Machine-learning estimates:

formula, space group, theory, remark, result
P-3m1 BaMg2As2(0001)/P42/mnm MgH2(100), -, ML-r2SCAN+rVV10, this method failed a lab check, ideal work of separation (W_sep) 0.63 J/m2
P-3m1 CaMg2As2(0001) covered by Cmcm CaPtO3(011), -, ML-r2SCAN+rVV10 with HSE06 band edges, -, barrier height for holes going from CaPtO3 to CaMg2As2 -1.29 eV
MgIr6P4, P-6m2, ML-DFT (r2SCAN), without LO-TO splitting, highest optical phonon frequency at Γ 446 1/cm
Ra5V3O12Cl, P63/m, ML-DFT (r2SCAN), -, εs 10.6